None of the values below was calculated or measured; each is a machine-learned estimate of what the named method would yield. Some random noise has been added.

For the WP2 (relaxed from COD 1537273)/Si(111) interface with Pt at an interstitial site (remark: an idealized interface), the interfacial segregation energy (energy at the preferred interface site, taking the semiconductor interior as zero) expected from estimated r2SCAN meta-GGA is -1.96 eV.
Note that the estimated r2SCAN meta-GGA dopant segregation energy (best interface site relative to the semiconductor interior, negative if the interface is preferred) for TiNi3 on Si(111) with Sn at a site normally held by Si at the interface (remark: an idealized interface) is -0.32 eV.
For a B interstitial defect neighboring a Ta interstitial defect in zinc-blende CdTe (F$\bar{4}$3m), the estimated HSE06 hybrid DFT pairing energy (positive means attraction) for neutral defects is 3.2 eV.
For the Tl(0001)/B-terminated W2B(001) (CuAl2 structure) interface with S at a dose of 6.5e14 cm^-2 (remark: this method has passed no lab check, and failed one on pairs that react), the work of separation (relaxed, with the impurity staying on whichever surface gives the lower energy) at the estimated r²SCAN+rVV10 level of theory is 0.7 J m⁻².
The estimated r2SCAN meta-GGA interfacial segregation energy for Sn substituting for Ge at the boundary between Ge(001) and a film of Zr0.2Ti0.8O2 (remark: an idealized interface; a learned potential made the glass) is -0.46 eV.
In this work, the minimum segregation energy (interface minus semiconductor interior, at the most favourable site) for the RhSi (FeSi type)/SiGe(001) interface with Co at an interstitial site (remark: an idealized interface) at the estimated r2SCAN meta-GGA level is -2.2 eV.
What does estimated r2SCAN meta-GGA give for the segregation energy of interstitial Mn at the interface of Cr3Ge (A15) on SiGe(001) (remark: an idealized interface)? -3.5 eV.
Checked the estimated r2SCAN meta-GGA energy of segregation (dopant at the optimal interface site minus dopant in the semiconductor) for one Zr atom in an interstitial position at the junction of Y5Ge3 and Si(111) (remark: an idealized interface) and got -1.3 eV.
We consider the (Clᵢ + Mnᵢ) complex in calcium fluoride (Fm3̄m), for which the estimated HSE06 hybrid DFT binding energy of the complex (neutral defects, energy released on pairing) is 6.81 eV.
The entry for Cu(001) on CaF2(111) (fluorite structure) with 0.83 ML of Mg between them (remark: this method failed a lab check: a work of adhesion's change between two substrates) records the estimated r²SCAN+rVV10 film-substrate work of separation (including relaxation, with the impurity remaining on the surface where it is more stable) as 0.5 J m⁻².
